Surrogate-model predictions for possibly hypothetical materials (not simulated directly).

Calculations on a vacant O site in C9H12N2O (P2_1) with ML-DD-RSH-CAM (remark: further charges may be stable) yield a (0/-) thermodynamic transition level above the valence band edge of 5.61 eV.

With ML-DD-RSH-CAM, we obtain for a C-for-O substitution in Ag2GeO3 (P2_12_12_1) (remark: further charges may be stable) a (0/-) thermodynamic transition level above the valence band edge of 1.84 eV.

Calculations on a Cl-for-S substitution in BaS (Fm-3m) with ML-hybrid DFT (HSE06) (remark: further charges may be stable) yield a (0/-) thermodynamic transition level above the valence band edge of 3.52 eV.

Calculations on a vacant Ca site in SrCaGe (Pnma) with ML-r2SCAN with HSE06 band edges (remark: further charges may be stable) yield a (0/-) thermodynamic transition level above the valence band edge of 0.04 eV.

With ML-r2SCAN with HSE06 band edges, we obtain for a Mg-for-Ga substitution in ordered Al0.5Ga0.5P (R3m) (remark: further charges may be stable) a (0/-) thermodynamic transition level above the valence band edge of 0.06 eV.

With ML-r2SCAN+rVV10 with HSE06 band edges, we obtain for a Mn-for-As substitution in Zn2SnSiAs4 (I-4) (remark: further charges may be stable) a (0/-) thermodynamic transition level above the valence band edge of 0.50 eV.

Calculations on a Ni-for-Sn substitution in MgHgSn2As4 (I-4) with ML-r2SCAN+rVV10 with HSE06 band edges (remark: further charges may be stable) yield a (0/-) thermodynamic transition level above the valence band edge of 0.27 eV.

With ML-r2SCAN with HSE06 band edges, we obtain for antisite Sb on the Se sublattice in Tl4Ga6Cu3Sb3Se16 (I-4m2) (remark: further charges may be stable) a (0/-) thermodynamic transition level above the valence band edge of 0.34 eV.

With ML-r2SCAN with HSE06 band edges, we obtain for a vanadium-for-Cu substitution in YCuS2 (Pnma) (remark: further charges may be stable) a (0/-) thermodynamic transition level above the valence band edge of 2.47 eV.

Calculations on N on S's site in Tl3Ce3NpS8 (C2/c) with ML-hybrid DFT (HSE06) (remark: further charges may be stable) yield a (0/-) thermodynamic transition level above the valence band edge of 0.49 eV.

With ML-hybrid DFT (HSE06), we obtain for an Al-for-Ge substitution in Ge(TeO3)2 (P2_1/c) (remark: further charges may be stable) a (0/-) thermodynamic transition level above the valence band edge of 0.76 eV.

With ML-DD-RSH-CAM, we obtain for a vacant Se site in WSe2 (R3m) (remark: further charges may be stable) a (0/-) thermodynamic transition level above the valence band edge of 1.04 eV.

Calculations on a vacant Cu site in CsCuHgSiS4 (I-4) with ML-r2SCAN with HSE06 band edges (remark: further charges may be stable) yield a (0/-) thermodynamic transition level above the valence band edge of 0.26 eV.

With ML-DD-RSH-CAM, we obtain for antisite Zn on the Se sublattice in ordered ZnTe0.5Se0.5 (P-4m2) (remark: further charges may be stable) a (0/-) thermodynamic transition level above the valence band edge of 1.90 eV.

With ML-DD-RSH-CAM, we obtain for a Sn-for-As substitution in BaAs2 (Pc) (remark: further charges may be stable) a (0/-) thermodynamic transition level above the valence band edge of 0.37 eV.

With ML-r2SCAN with HSE06 band edges, we obtain for a Cr-for-Ge substitution in melilite-type Ba2ZnGe2O7 (remark: further charges may be stable) a (0/-) thermodynamic transition level above the valence band edge of 4.41 eV.